Surrogate-model predictions

When a film of TiB (001) on Sm2O2S (01-11) is calculated with surrogate r2SCAN+rVV10 (remark: this method failed a lab check: work of separation), the work per unit area to separate the interface into two free surfaces is 2.1 J m⁻².
We ran surrogate r2SCAN+rVV10 on a film of HfRu (110) on YB12 (110) and found that its work per unit area to separate the interface into two free surfaces is 4.3 J m⁻².
We ran surrogate r2SCAN+rVV10 on a film of NdPt2 (100) on ScRh3 (100) and found that its work per unit area to separate the interface into two free surfaces is 4.1 J m⁻².
When a film of hexagonal GaN (10-10) on NdAlO3 (10-11) is calculated with surrogate r2SCAN+rVV10, the work per unit area to separate the interface into two free surfaces is 1.5 J m⁻².
We ran surrogate r2SCAN+rVV10 on Tl(0001) on B-ended HfB2(0001) (aluminium diboride structure) (remark: this method has passed no lab check, and failed one on pairs that react) and found that its reversible work per unit area to separate the interface into two free surfaces is 1.9 J m⁻².
We ran surrogate r2SCAN+rVV10 on a film of Mo3Si (110) on Nb3Se4 (10-10) and found that its work per unit area to separate the interface into two free surfaces is 2.8 J m⁻².
We ran surrogate r2SCAN+rVV10 on a film of TiGe2 (111) on Ta2O5 (111) (remark: this method failed a lab check: work of separation) and found that its work per unit area to separate the interface into two free surfaces is 0.7 J m⁻².
When a film of BaNb7O9 (001) on PdS (001) is calculated with surrogate r2SCAN+rVV10 (remark: this method failed a lab check: work of separation), the work per unit area to separate the interface into two free surfaces is 1.5 J m⁻².
When a film of Hf (0001) on Ca4Sb2O (001) is calculated with surrogate r2SCAN+rVV10 (remark: this method failed a lab check: work of separation), the work per unit area to separate the interface into two free surfaces is 1.4 J m⁻².
We ran surrogate r2SCAN+rVV10 on P4/nmm CuMnAs(001) on I-42m Cu2CdSiTe4(103) (remark: this method failed a lab check: work of separation) and found that its work per unit area to separate the interface into two free surfaces is 1.7 J m⁻².
We ran surrogate r2SCAN+rVV10 on P63/mmc Ti2GaN(0001) on I41/amd Mo2N(100) and found that its work per unit area to separate the interface into two free surfaces is 4.7 J m⁻².
When Pnma NiSi(111) on R-3m RbLuO2(10-14) is calculated with surrogate r2SCAN+rVV10 (remark: this method failed a lab check: work of separation), the work per unit area to separate the interface into two free surfaces is 1.1 J m⁻².
When a film of InGa3N4 (010) [wurtzite (11-20)] on Ta3N5 (110) is calculated with surrogate r2SCAN+rVV10, the work per unit area to separate the interface into two free surfaces is 1.8 J m⁻².
We ran surrogate r2SCAN+rVV10 on P21/c LaVO4(001) on Fm-3m BaTe(100) and found that its work per unit area to separate the interface into two free surfaces is 0.7 J m⁻².
When a film of LiZnN (100) on BaS3 (001) is calculated with surrogate r2SCAN+rVV10, the work per unit area to separate the interface into two free surfaces is 1 J m⁻².
When AgMg(110) on Zr-ended CaZrO3(010) (orthorhombic perovskite structure) is calculated with surrogate r2SCAN+rVV10 (remark: this method failed a lab check: a work of adhesion's change between two substrates), the reversible work per unit area to separate the interface into two free surfaces is 1.1 J m⁻².
We ran surrogate r2SCAN+rVV10 on a film of Li3Sb (110) on OsAl2 (001) and found that its work per unit area to separate the interface into two free surfaces is 1.4 J m⁻².
When a film of TiGe2 (111) on Zr5Al3C (10-11) is calculated with surrogate r2SCAN+rVV10, the work per unit area to separate the interface into two free surfaces is 3.4 J m⁻².
When a film of Co2MnSi (211) on Cu (100) is calculated with surrogate r2SCAN+rVV10, the work per unit area to separate the interface into two free surfaces is 3.4 J m⁻².
When Ir (001) on a MgTiO3 (0001) (ilmenite type) substrate is calculated with surrogate r2SCAN+rVV10 (remark: this method failed a lab check: a work of adhesion's change between two substrates), the reversible work per unit area to separate the interface into two free surfaces is 1 J m⁻².
When Pm-3m SmRh(100) on Pm-3m KMgF3(100) is calculated with surrogate r2SCAN+rVV10 (remark: this method failed a lab check: work of separation), the work per unit area to separate the interface into two free surfaces is 0.9 J m⁻².
We ran surrogate r2SCAN+rVV10 on a film of Mg2Ge (110) on cubic C (110) and found that its work per unit area to separate the interface into two free surfaces is 2.6 J m⁻².
When a film of ThGe (100) on WS2 (0001) is calculated with surrogate r2SCAN+rVV10 (remark: this method failed a lab check: work of separation), the work per unit area to separate the interface into two free surfaces is 0.6 J m⁻².
We ran surrogate r2SCAN+rVV10 on a film of NbPd3 (112) on WSe2 (0001) (remark: this method failed a lab check: work of separation) and found that its work per unit area to separate the interface into two free surfaces is 1.1 J m⁻².